* a-Zr–Se (11 at.% Zr and 89 at.% Se): ML-r²SCAN with HSE06's shift (remark: a learned potential made the glass; this method failed a lab check) predicted E_Tauc 1.41 eV
* Co7Mn (1 0 0) surface in No. 225: ML-DFT (r2SCAN) surface energy σ 2.49 J/m2
* amorphous S82Sr18 oxide: ML-hybrid DFT (HSE06) (remark: a learned potential made the glass) predicted band gap (tail states included) 5.41 eV
* Bi(SeO3)Cl in Pnma: ML-DD-r²SCANH with spin-orbit coupling predicted E_gap 5.36 eV